Task: estimate the ML-r²SCAN+rVV10 result for the (112) surface of BaMgAlCdBiTe3 [P-1].
Answer: IP 4.78 eV